Estimates, from a fitted model

# ML-estimated melting point [K]; ML-estimated bulk modulus K [GPa]; ML-estimated linear coefficient of thermal expansion [10⁻⁶/K]; ML-estimated volume per atom [Å³/atom]
KSTiN, 1422 61 16.2 19.1
Br3Cl18Na6NdS3, 525 13.4 34.0 27
Au0.6S0.4, 831 36.6 13.7 22
ErNd, 1404 39.4 12.3 32
O9SrTa2Y2, 2202 135 8.9 13.2
Co1.76Mo11.24, 2088 264 7.5 15.0
Ga2Mo, 1484 148 11.7 15.4
Br6CrCs3, 877 13.1 34.6 38